1. PaFr2I6 (space group Fm-3m, #225): ML-r2SCAN+rVV10 hole eff. mass 30.8 m0
2. InLiGe2N4 (space group I-4, #82): an ML model of a calculation of effective masses (r2SCAN on HSE06's structure, without spin-orbit coupling) average hole effective mass 1.33 m0
3. Na2AgGe2O6 (space group P-1, #2): ML-DFT (r2SCAN) hole eff. mass 7.7 m0
4. C18H28Cl4Sb4O10S2Ca (space group P-1, #2): ML-r2SCAN+rVV10 hole eff. mass 9.7 m0
5. DyLaO2Cl2 (space group P4/nmm, #129): ML-r2SCAN+rVV10 hole eff. mass 2.02 m0
6. CuGdKO3 (space group C2/m, #12): ML-DFT (r2SCAN) hole eff. mass 0.95 m0
7. AgYSe2 (space group P-3m1, #164): ML-r2SCAN+rVV10, averaged at 300 K average hole effective mass 0.52 m0
8. In2BaI8 (space group C2/m, #12): ML-r2SCAN+rVV10 hole eff. mass 1.76 m0
9. SrIBr (space group P21/m): ML-r2SCAN+rVV10 hole eff. mass 1.40 m0
10. TlGeF5 (space group Imm2, #44): ML-DFT (r2SCAN) hole eff. mass 2.88 m0
11. MgCl6F2 (space group P-1): ML-r2SCAN+rVV10 hole eff. mass 2.72 m0
12. TaCoSr4O8 (space group Cmmm, #65): ML-r2SCAN+U hole eff. mass 3.3 m0
13. Li3Ac8NbCo2O19 (space group Cmmm): ML-DFT (r2SCAN) hole eff. mass 8.6 m0
14. UBrCl2 (space group Cmcm, #63): ML-r2SCAN+rVV10 hole eff. mass 10.1 m0
15. CuVS7Se2 (space group P21/c, #14): ML-r2SCAN+rVV10 hole eff. mass 3.06 m0
16. KLiLa8Cu2S16 (space group C2/c): ML-DFT (r2SCAN) hole eff. mass 3.7 m0
17. Li2LaIO6 (space group R3): ML-DFT (r2SCAN) hole eff. mass 5.7 m0
18. CdSr4O5 (space group R-3m, #166): ML-DFT (r2SCAN) hole eff. mass 2.71 m0
19. SnGe5O12 (space group P-31m, #162): ML-DFT (r2SCAN) hole eff. mass 2.26 m0
20. RuC4O4I2 (space group C2/c): ML-r2SCAN+rVV10, averaged at 300 K average hole effective mass 5.8 m0
21. C17H12O3S (space group P21, #4): ML-r2SCAN+rVV10 hole eff. mass 8.8 m0
22. In5Sc3O12 (space group Ia-3d, #230), carriers: holes: ML-HSE06 with spin-orbit coupling where it matters, averaged at 300 K, over all directions average hole effective mass (HSE06) 3.8 m0
23. MgGe2Se5 (space group P21): ML-r2SCAN+rVV10 hole eff. mass 1.35 m0
24. Cd3Te2Br2 (space group I213, #199): ML-r2SCAN+rVV10 hole eff. mass 1.53 m0
25. Ni3Hg2O8 (space group C2/m, #12): ML-r2SCAN+U hole eff. mass 2.66 m0
26. NbO(PO4) (space group P4222): ML-DFT (r2SCAN) hole eff. mass 3.00 m0
27. U2LaO7 (space group P21/m, #11): ML-r2SCAN+U hole eff. mass 12.0 m0
28. Ag2RbK5Br8 (space group Cc, #9): ML-r2SCAN+rVV10 hole eff. mass 6.4 m0
29. MgBiF5 (space group P21/c, #14): ML-DFT (r2SCAN) hole eff. mass 5.1 m0
30. WTcBa10N8F4 (space group Amm2, #38): ML-DFT (r2SCAN) hole eff. mass 2.59 m0
31. TcMgAcO6 (space group P312, #149): ML-r2SCAN+U hole eff. mass 3.05 m0
32. N40H24S2 (space group P-1, #2): ML-r2SCAN+rVV10 hole eff. mass 15.3 m0